Machine-learning estimates, not calculations

ML-r2SCAN+rVV10 run on MnIr(112) (P4/mmm)/Ir2P(111) (Fm-3m) stack finished: work of separation = 4 J/m2
ML-r2SCAN+rVV10 run on LaZn5(0001) (P6/mmm)/PtCoO2(0001) (R-3m) stack finished: work of separation = 5.19 J/m2
ML-r2SCAN+rVV10 run on Cr(100) (Im-3m)/GeTe(11-20) (R3m) stack (remark: this method failed a lab check: work of separation) finished: work of separation = 2.1 J/m2
ML-r2SCAN+rVV10 run on Pnma MoGe2(001) on Fm-3m BaF2(110) (remark: this method failed a lab check: work of separation) finished: work of separation = 0.68 J/m2